{"formula": "LiMg8Ga4Ag3Te16", "sg": "I-42m, tetragonal", "case": "at 300 K", "xc": "ML-r2SCAN+rVV10", "monoisotopic lattice thermal conductivity [W/(m K)]": 1.84}
{"formula": "NH4Br", "sg": "P4/nmm", "xc": "ML-HSE06", "estimated electronic band gap [eV]": 5.60}
{"formula": "IrSi3P3", "sg": "P1", "xc": "ML-r2SCAN", "K0 [GPa]": 141}
{"formula": "Nb4InC2O", "sg": "R-3m, rhombohedral", "case": "(11-20) surface", "xc": "ML-r2SCAN", "surface energy [J/m2]": 1.88}
{"formula": "amorphous Si78Zr22 oxynitride with 33% N", "xc": "ML-r2SCAN", "remark": "a learned potential made the glass", "static dielectric constant": 8.3}
{"formula": "Fr3CsIn2Br6 (francium cesium indium bromide)", "sg": "P1, triclinic", "xc": "ML-r2SCAN+rVV10", "estimated electronic band gap [eV]": 3.12}
{"formula": "intermetallic La2Mn2Fe15", "sg": "R-3m, rhombohedral", "case": "(01-12) surface", "xc": "ML-r2SCAN", "surface energy [J/m2]": 1.75}
{"formula": "intermetallic Co4RhPt3", "sg": "C2/m, monoclinic", "case": "(11-1) surface", "xc": "ML-r2SCAN", "surface energy [J/m2]": 2.09}
{"formula": "Re(0001) on SnO(001) (litharge structure)", "xc": "ML-r2SCAN+rVV10", "remark": "this method failed a lab check", "separation work [J/m2]": 1.66}
{"formula": "S46Ag8Se46 glass", "xc": "ML-r2SCAN+rVV10", "remark": "a learned potential made the glass", "Young's modulus [GPa]": 15.5}
{"formula": "W(110) on MoO2(−101) (tugarinovite structure)", "xc": "ML-r2SCAN+rVV10", "remark": "this method failed a lab check", "separation work [J/m2]": 3.02}
{"formula": "72ZrO2-28WO3 glass (mol%)", "xc": "ML-r2SCAN with HSE06's shift", "remark": "a learned potential made the glass; this method failed a lab check", "estimated optical gap E_opt from Tauc extrapolation [eV]": 4.19}
{"formula": "ClMnTeO6", "sg": "P312", "xc": "ML-r2SCAN+U+rVV10", "K0 [GPa]": 84}
{"formula": "AgZrO(AsO4)", "sg": "C2/c, monoclinic", "xc": "ML-r2SCAN", "electron band mass [m₀]": 0.49}
{"formula": "junction between β-(Al0.375Ga0.625)2O3 and β-(Al0.75Ga0.25)2O3 on a (−201) β-AlGaO3 substrate", "xc": "an ML model of a dielectric-dependent hybrid + spin-orbit coupling", "remark": "this method failed a lab check", "electron barrier from β-Al0.75Ga1.25O3 into β-Al1.5Ga0.5O3 [eV]": 0.67}
{"formula": "ZrIrPdCu", "sg": "Pmmm", "case": "(122) surface", "xc": "ML-r2SCAN", "surface energy [J/m2]": 2.05}
{"formula": "Sr6SeS5", "sg": "C2/m", "case": "N on Se's site", "xc": "ML-HSE06", "remark": "further charges may be stable", "acceptor ionization energy (0/1-) [eV]": 1.69}
{"formula": "LaCl2F", "sg": "P6_3, hexagonal", "xc": "ML-r2SCAN", "valence-band hole effective mass [m₀]": 2.86}
{"formula": "RbCr(SeO4)2", "sg": "P-3, trigonal", "xc": "ML-r2SCAN+U", "estimated electronic band gap [eV]": 3.24}
{"formula": "V5Ta(PO4)6", "sg": "P1, triclinic", "xc": "ML-r2SCAN+U", "electron band mass [m₀]": 30}
{"formula": "43ZrO2·37GeO2·20HfO2 glass", "xc": "ML-r2SCAN", "remark": "a learned potential made the glass", "static dielectric constant": 15.5}
{"formula": "intermetallic Y2IrCu3Ga4", "sg": "P-4m2, tetragonal", "xc": "ML-r2SCAN", "K0 [GPa]": 116}
{"formula": "In4SnTaN2 (indium tin tantalum nitride)", "sg": "P-6m2, hexagonal", "xc": "ML-r2SCAN", "plasma frequency ωp [eV]": 5.68}
{"formula": "Ag2Nb4O11", "sg": "R-3c", "case": "(11-20) surface", "xc": "ML-r2SCAN+rVV10", "ionization potential (IP) [eV]": 6.60}
{"formula": "γ-aluminum hydride", "case": "(011) surface", "xc": "ML-PBEsol", "ionization potential (IP) [eV]": 6.55}
{"formula": "La5Zn3In10Ag8Pt2Au12", "sg": "P4/nmm", "xc": "ML-r2SCAN", "plasma frequency ωp [eV]": 4.25}
{"formula": "junction between KTaO3 and AgNbO3 on a (001) KTaO3 substrate", "xc": "an ML model of a dielectric-dependent hybrid + spin-orbit coupling", "remark": "this method failed a lab check", "hole barrier from KTaO3 into AgNbO3 [eV]": -0.89}
{"formula": "SnTa2O6 (tin tantalum oxide)", "sg": "Pm, monoclinic", "xc": "ML-r2SCAN", "high-frequency dielectric constant ε∞": 5.37}
{"formula": "Ti2GaC(10-10)/CoSb3(110) contact", "xc": "ML-r2SCAN+rVV10 with HSE06 band edges", "remark": "this method failed a lab check", "n-SBH [eV]": 0.66}
{"formula": "CaGe2–4H-SiC(000-1) interface", "xc": "ML-r2SCAN", "areal energy density of the interface [J/m2]": 1.47}
{"formula": "Nd3N2SeBr", "sg": "Pnma", "xc": "ML-HSE06", "remark": "4f levels left out", "estimated electronic band gap [eV]": 2.19}
{"formula": "FeAuPb", "sg": "P4/nmm", "case": "(101) surface", "xc": "ML-r2SCAN+rVV10", "surface energy [J/m2]": 0.85}